Estimates, from a fitted model

Columns: ML-estimated bulk modulus [GPa]; ML-estimated enthalpy of formation ΔH_f [eV/atom]; ML-estimated thermal conductivity λ [W/(m K)]; ML-estimated elastic modulus [GPa]; ML-estimated characteristic Debye temperature [kelvin]
V3Nb2H8O8 = 107, -1.6, 4.46, 160, 557
Sc2S0.9V0.1O2 = 143, -3.4, 6.1, 180, 562
BaK = 5.4, -0.01, 12.5, 5.9, 94.3
HOsS3 = 39.6, -0.33, 6.7, 59, 251
Ba0.9Pb0.1CO3 = 52, -2.4, 1.41, 59, 308
LiSi3 = 68, -0.08, 9.0, 100, 544
Cr3Si0.94Al0.06 = 172, -0.28, 26.2, 340, 696
Co0.7Rh0.3 = 207, -0.01, 90, 240, 432
Sr2YCu3O7 [Pmmm] = 118, -2.2, 6.8, 170, 443
MnBa3Te4 = 32.8, -1.7, 1.35, 44, 165
ScB6 = 174, -0.41, 51, 210, 813
Ir4Ru = 338, -0.01, 121, 532, 425
AlNi3C = 180, -0.27, 14.0, 180, 338
YFe0.95Mn0.05O3 [R-3c] = 178, -2.9, 5.2, 220, 523
MgTaSeO = 124, -1.8, 6.2, 160, 322
RbLi2SBrO7 = 28.9, -1.4, 0.89, 42, 311
GaCuO3 = 100, -1.4, 7.8, 140, 447
germanium carbide (GeC) = 198, 0.12, 536, 370, 741
CeCoSn [P-62m] = 81, -0.59, 2.51, 110, 262
V6Co4C5BrO23 = 107, -1.9, 3.94, 120, 455
CaPd3 = 122, -0.54, 47.3, 110, 264
SrFe2As1.61P0.39 = 69, -0.66, 2.73, 100, 289
Ta6N5 = 315, -1.1, 23.2, 450, 455
fluorine (F) = 4.01, -0.22, 2.33, 9, 157
Fe2NbO8Ta = 200, -2.5, 3.50, 210, 502
Pr2Mo2O7 = 146, -2.8, 3.08, 180, 464
YMn0.9Au0.1O3 = 172, -3.0, 2.97, 180, 485
Rb2LaCu6 = 30.7, 0.00, 33.9, 35, 166
SeI3.96Mn0.04 = 9.9, 0.01, 0.61, 13, 99.6
Rh4Ge5 = 155, -0.49, 10.5, 170, 332
Fe0.27Pt0.73 = 244, -0.21, 17.7, 250, 280
Cd12C5 = 84, 0.50, 17.7, 100, 257